Learned estimates of DFT results for materials that may not exist (not calculations)

We ran ML-HSE06 on tetragonal Ti2Ca3Ba3S10 (space group P4mm) and found that its predicted band gap Eg is 1.46 eV. We ran ML-r2SCAN on a (0001) slab of hexagonal TiZr16CeO6 (space group P6_3/mmc) and found that its surface energy is 1.69 J m⁻².